Machine-learning estimates, not calculations

crystal, method, remark, work of separation [J/m²]
Ga (010) in contact with ZrO2-terminated BaZrO₃ (001), ML-predicted r2SCAN+rVV10, this method failed a lab check: a work of adhesion's change between two substrates, 0.8
P63/mmc Hf(0001) on P6/mmm SrAg5(0001), ML-predicted r2SCAN+rVV10, -, 3.03
Imma BaAg2(112) on P63/mmc Ti3Al(10-10), ML-predicted r2SCAN+rVV10, -, 2.04
cubic Nb (110)/tetragonal ZnSiAs₂ (100) junction, ML-predicted r2SCAN+rVV10, this method failed a lab check: work of separation, 2.68
I41/a CaWO4(101) on P42/nmc ZrO2(001), ML-predicted r2SCAN+rVV10, -, 1.19
Pm-3m YZn(100) on Fm-3m Rh(100), ML-predicted r2SCAN+rVV10, -, 4.5
Os (0001) in contact with diamond-type C (001), ML-predicted r2SCAN+rVV10, this method failed its lab check, 5.03
cubic NbN (100)/cubic ZnSe₂ (100) junction, ML-predicted r2SCAN+rVV10, this method failed a lab check: work of separation, 1.43
I4/m Nb4N5(100) on Fm-3m CaO(100), ML-predicted r2SCAN+rVV10, this method failed a lab check: work of separation, 1.12
tetragonal RuO₂ (110)/orthorhombic ZnCl₂ (010) junction, ML-predicted r2SCAN+rVV10, this method failed a lab check: work of separation, 1.02
Pm-3m TiRu(111) on P63/mmc NiSb(10-11), ML-predicted r2SCAN+rVV10, -, 3.86
Im-3m V(110) on R3m MoS2(0001), ML-predicted r2SCAN+rVV10, this method failed a lab check: work of separation, 2.19